Surrogate-model predictions

| formula | functional | remark | ideal work of separation [J m⁻²] |
|---|---|---|---|
| cubic Pd₃Sn (111) on antiperovskite Ti₃InN (100) | ML-r2SCAN+rVV10 | - | 3.1 |
| interface between Ca (001) and Ta₂C (011̄2) | ML-r2SCAN+rVV10 | this method has passed no lab check, and failed one on pairs that react | 2.1 |
| interface between Sr (001) and Ca-terminated CaTiO₃ (010) | ML-r2SCAN+rVV10 | this method failed a lab check: a work of adhesion's change between two substrates | 0.7 |
| interface between Li (110) and diamond-type C (001) | ML-r2SCAN+rVV10 | this method failed its lab check | 2.6 |
| hexagonal Ni₃N (101̄1) on rhombohedral Al₄C₃ (0001) | ML-r2SCAN+rVV10 | this method failed a lab check: work of separation | 3 |
| orthorhombic HfSi (001) on hexagonal Ti₅Si₃ (101̄0) | ML-r2SCAN+rVV10 | - | 3.2 |
| trigonal Ag₂F (101̄0) on tetragonal Pd₄Se (100) | ML-r2SCAN+rVV10 | - | 2 |
| tetragonal V₈N (110) on orthorhombic LaRh (001) | ML-r2SCAN+rVV10 | - | 3.2 |
| bcc Na (111) on SiO₂ (101) [P4₁2₁2] | ML-r2SCAN+rVV10 | this method failed a lab check: work of separation | 2.6 |
| cubic Pd₁₃Te₃ (100) on hexagonal NbN (101̄0) | ML-r2SCAN+rVV10 | - | 1.9 |
| P4/nmm HfSiS(001) on Fm-3m Co2FeGa(111) | ML-r2SCAN+rVV10 | - | 1.9 |
| fcc Pt (111) on cubic Laves phase PrPt₂ (110) | ML-r2SCAN+rVV10 | - | 3.7 |
| cubic V₃Ge (100) on NaCl-type ThGe (100) | ML-r2SCAN+rVV10 | - | 2.5 |
| C2/m Sc2Si2O7(110) on Fm-3m NaF(100) | ML-r2SCAN+rVV10 | - | 0.8 |
| cubic ZrRh₃ (110) on rhombohedral NiS (101̄1) | ML-r2SCAN+rVV10 | - | 3 |
| tetragonal TaAs (001) on tetragonal Hf₂Si (001) | ML-r2SCAN+rVV10 | - | 5.2 |
| Pnma Cr3C2(001) on Pmmn Cu3Sn(021) | ML-r2SCAN+rVV10 | - | 3.1 |
| I41md TaP(001) on F-43m ThNiSn(100) | ML-r2SCAN+rVV10 | this method failed a lab check: work of separation | 3.4 |
| bcc Ta (110) on tetragonal BAsO₄ (100) | ML-r2SCAN+rVV10 | this method failed a lab check: work of separation | 3.9 |
| P4/nmm BaHI(001) on Fm-3m NaF(100) | ML-r2SCAN+rVV10 | - | 0.2 |
| Cmcm ZrSi(001) on Pm-3m RuAl(110) | ML-r2SCAN+rVV10 | - | 3.7 |
| pyrite-type PdSb₂ (100) on C15 NdPt₂ (111) | ML-r2SCAN+rVV10 | - | 2.3 |
| orthorhombic ScSi (111) on SiC (111)B [F4̄3m] | ML-r2SCAN+rVV10 | this method failed a lab check: work of separation | 2.9 |
| hexagonal Hf (0001) on cubic YPd₃ (111) | ML-r2SCAN+rVV10 | - | 3.8 |
| R-3m TlSbTe2(0001) on Fd-3m Ge(111) | ML-r2SCAN+rVV10 | - | 0.6 |
| Ga(010) on IrO2(110) (rutile structure) | ML-r2SCAN+rVV10 | this method has passed no lab check, and failed one on pairs that react | 2.6 |
| cubic ScPt (111) on hexagonal AuSn (101̄1) | ML-r2SCAN+rVV10 | - | 2.5 |
| hexagonal Ti₂InN (0001) on trigonal ZrTe₂ (0001) | ML-r2SCAN+rVV10 | - | 2 |
| interface between Nb (110) and PbWO₄ (001) | ML-r2SCAN+rVV10 | this method failed a lab check: a work of adhesion's change between two substrates | 1.8 |
| CsCl-type NdZn (110) on tetragonal Ba₂CaWO₆ (112) | ML-r2SCAN+rVV10 | this method failed a lab check: work of separation | 1.5 |
| cubic HfO₂ (111) on trigonal Pr₂O₂S (0001) | ML-r2SCAN+rVV10 | - | 1 |
| cubic Pd₃Sn (110) on fcc Cu (100) | ML-r2SCAN+rVV10 | - | 3.1 |